Estimated by a model fitted to DFT

| Formula | Case | Theory | Migration barrier [eV] |
|---|---|---|---|
| 4H-silicon carbide | Au–vacancy pair moving on the Si sublattice, 1- charge state | ML-r2SCAN | 4.38 |